Approximate values from a learned model for known or invented materials

When the $\mathrm{V_{C}}$ defect in C$_{8}$H$_{9}$NO$_{3}$ in P2$_{1}$, monoclinic (at the chemical potential limit most favorable to the defect) is calculated with ML-r²SCAN with HSE06 band edges (remark: further charges may be stable), the energy of defect formation with the Fermi level at the gap centre is 0.61 eV.

When the $\mathrm{H_{i}}$ defect in AlGa$_{2}$InAs$_{4}$ in Pmn2$_{1}$, orthorhombic is calculated with an ML model of the study of a defect (r²SCAN+rVV10, against HSE06's band edges) (remark: further charges may be stable), the defect formation energy at mid-gap under the most favorable growth conditions is 2.01 eV.

When the $\mathrm{La_{Sc}}$ defect in ScGaSb$_{2}$ in I$\bar{4}$2d, tetragonal (at the chemical potential limit most favorable to the defect) is calculated with ML-r²SCAN with HSE06 band edges (remark: further charges may be stable), the energy of defect formation with the Fermi level at the gap centre is 1.18 eV.

When Na vacancy in NaLaO2 in C2/c (in the growth that favours it most) is calculated with ML-r²SCAN with HSE06 band edges (remark: further charges may be stable), the energy of defect formation with the Fermi level at the gap centre is -0.08 eV.

When the $\mathrm{S_{F}}$ defect in yttrium fluoride in P6$_{3}$/m, hexagonal (at the chemical potential limit most favorable to the defect) is calculated with ML-r²SCAN with HSE06 band edges (remark: further charges may be stable), the energy of defect formation with the Fermi level at the gap centre is 2.52 eV.

We ran ML-r²SCAN with HSE06 band edges on the $\mathrm{F_{O}}$ defect in BiBa$_{2}$O$_{4}$ in P1, triclinic (at the chemical potential limit most favorable to the defect) (remark: further charges may be stable) and found that its energy of defect formation with the Fermi level at the gap centre is 0.64 eV.

When the $\mathrm{Co_{Zn}}$ defect in PtZnLa$_{2}$O$_{6}$ in R$\bar{3}$m, rhombohedral (at the chemical potential limit most favorable to the defect) is calculated with ML-r²SCAN with HSE06 band edges (remark: further charges may be stable), the energy of defect formation with the Fermi level at the gap centre is 0.09 eV.

We ran ML-r²SCAN with HSE06 band edges on the $\mathrm{Bi_{Se}}$ defect in MgCu$_{2}$SiSe$_{3}$S in Cm, monoclinic (at the chemical potential limit most favorable to the defect) (remark: further charges may be stable) and found that its energy of defect formation with the Fermi level at the gap centre is 2.05 eV.